Rough figures, taken from calculations and perturbed at random

S on N's site next to Sn on Ga's site in wurtzite GaN (P63mc) was studied in approximate DFT-HSE06, where its complex binding energy (S<sub>N</sub><sup>•</sup> + Sn<sub>Ga</sub><sup>•</sup> → (S<sub>N</sub>-Sn<sub>Ga</sub>)<sup>••</sup>, positive means attraction) equals -0.86 eV.
A nearest-neighbor H<sub>i</sub>–Ti<sub>Al</sub> pair in alpha-alumina (R-3c) was studied in approximate DFT-HSE06, where its complex binding energy (Ti<sub>Al</sub><sup>×</sup> + H<sub>i</sub><sup>•</sup> → (Ti<sub>Al</sub>-H<sub>i</sub>)<sup>•</sup>, positive means attraction) equals 0.33 eV.
A nearest-neighbor Si<sub>Hf</sub>–La<sub>Hf</sub> pair in ordered Hf<sub>0.5</sub>Zr<sub>0.5</sub>O<sub>2</sub> (Pc) (an ordered alloy) was studied in approximate DFT-HSE06 (remark: the host may rearrange around La_Hf–Si_Hf(+1)), where its complex binding energy (La<sub>Hf</sub><sup>×</sup> + Si<sub>Hf</sub><sup>•</sup> → (La<sub>Hf</sub>-Si<sub>Hf</sub>)<sup>•</sup>, positive means attraction) equals 0.5 eV.
H<sub>i</sub> diffusion in monoclinic hafnium oxide (-1 charge state) was studied in approximate DFT-HSE06 (remark: The r2SCAN search in the smaller supercell gave a path whose top lies 0.5 eV above this path's highest saddle in that same cell), where its (1 0 0) in-plane migration barrier equals 1.28 eV.
Within approximate DFT-HSE06, N on O's site next to interstitial H in rhombohedral LaAlO3 (R-3c) is found to have a complex binding energy (N<sub>O</sub>′ + H<sub>i</sub>′ → (N<sub>O</sub>-H<sub>i</sub>)′′, positive means attraction) of 0.03 eV.
Within approximate DFT-HSE06, Zn migration by the interstitial mechanism in SiC (P63mc) (4H, charge 0) is found to have a (0 0 1) in-plane migration barrier of 0.63 eV.
Within approximate DFT-HSE06, V<sub>Ga</sub> in zinc-blende gallium arsenide (remark: v_Ga can rearrange into a lower defect) is found to have an E(0/-) - E<sub>VBM</sub> of 0.15 eV.
The C–vacancy pair moving on the O sublattice in α-quartz silica (neutral, unpaired electrons: 2) was studied in approximate DFT-HSE06 (remark: The r2SCAN search in the smaller supercell gave a path whose top lies 0.2 eV above this path's highest saddle in that same cell), where its migration barrier for 3D diffusion equals 4.25 eV.
A vacancy of B next to interstitial H in BN (F-43m) was studied in approximate DFT-HSE06, where its complex binding energy (V<sub>B</sub><sup>×</sup> + H<sub>i</sub><sup>•</sup> → (V<sub>B</sub>-H<sub>i</sub>)<sup>•</sup>, positive means attraction) equals 3.28 eV.
Within approximate DFT-HSE06, a nearest-neighbor Be<sub>C</sub>–Al<sub>C</sub> pair in carbon (C) (Fd-3m) is found to have a complex binding energy (Al<sub>C</sub><sup>×</sup> + Be<sub>C</sub><sup>×</sup> → (Al<sub>C</sub>-Be<sub>C</sub>)<sup>×</sup>, positive means attraction) of 5.13 eV.
A nearest-neighbor H<sub>i</sub>–Sn<sub>Ge</sub> pair in diamond-cubic germanium was studied in approximate DFT-HSE06, where its complex binding energy (neutral pair from neutral constituents, positive means attraction) equals 0.06 eV.
Within approximate DFT-HSE06, Mg on Ga's site next to N on O's site in β-Ga2O3 (C2/m) is found to have a complex binding energy (Mg<sub>Ga</sub>′ + N<sub>O</sub><sup>×</sup> → (Mg<sub>Ga</sub>-N<sub>O</sub>)′, positive means attraction) of -0.06 eV.